Machine-learning estimates, not calculations

| crystal | theory | remark | work per unit area to separate the interface into two free surfaces [J/m^2] |
|---|---|---|---|
| P63/mmc Lu(10-10) on F-43m ZnSe(100) | ML-r2SCAN+rVV10 | this method failed a lab check: work of separation | 2.75 |
| P63mc BeO(0001)B on Pm-3m SrMnO3(111) | ML-r2SCAN+rVV10 | - | 2.01 |